However they are worded, all statements below give machine-learned estimates of the named method's results, not calculations or measurements. Some random noise has been added.

In estimated r2SCAN, the segregation energy (dopant energy at the best interface site minus that inside the semiconductor) associated with the phosphorus-on-Si substitution at the amorphous Hf0.6Mg0.4O1.6/silicon(001) interface (remark: an idealized interface; a learned potential made the glass) is -0.62 eV.
System: an extra tungsten atom between lattice sites at the interface of silicon(110) with an overlayer of Hf5Ge3 (remark: an idealized interface); functional: estimated r2SCAN; segregation energy (minimum dopant energy over interface sites minus its energy within the semiconductor): -4.19 eV.
The entry for sulfur occupying one Ge site at the interface of thallium on germanium(110) (remark: an idealized interface) records the estimated r2SCAN segregation energy (final minus initial energy as the dopant leaves the semiconductor interior for the best interface site) as -2.62 eV.
Q: What is the estimated r2SCAN segregation energy (negative when the best interface site is more stable than a site inside the semiconductor) for zinc substituting for Ge at the interface between thallium (hcp) and germanium(110) (remark: an idealized interface)? A: about -0.5 eV.
The segregation energy per dopant atom that estimated r2SCAN assigns to one palladium atom in an interstitial position at the boundary between silicon(111) and a film of tungsten (bcc) (remark: an idealized interface) is -1.5 eV.
With estimated r2SCAN, the interfacial segregation energy (energy at the preferred interface site, taking the semiconductor interior as zero) for substitutional carbon at the germanium(001) face beneath a layer of amorphous lanthanum oxide (remark: an idealized interface; a learned potential made the glass) is -1.3 eV.
For a system consisting of tantalum at an interstitial site in the interfacial region of aluminum/SiGe(110) (remark: an idealized interface), the estimated r2SCAN segregation energy per atom (most stable interface position minus a position inside the semiconductor) is about -3.21 eV.
Estimated segregation energy (final minus initial energy as the dopant leaves the semiconductor interior for the best interface site) for germanium on a host lattice site at the plane of contact between tungsten digermanide and silicon(111) (remark: an idealized interface) (estimated r2SCAN): about 0.5 eV.
